Neural-network predictions.

perovskite TbVO3 (Pnma, orthorhombic) by ML-r2SCAN+U and HSE06 → electronic permittivity 4.72
Nb2WPa2 (P4/mbm, tetragonal) by ML-DFT (r2SCAN) → bulk modulus 160 GPa